Predictions of a model fitted to DFT for possibly hypothetical materials (not simulated directly):

[ML-r2SCAN] Pd2AlFe3 (space group P4/mmm): E_coh per atom = 4.51 eV/atom
[ML-r2SCAN] trigonal MgMo3O (space group P3m1): E_coh per atom = 4.87 eV/atom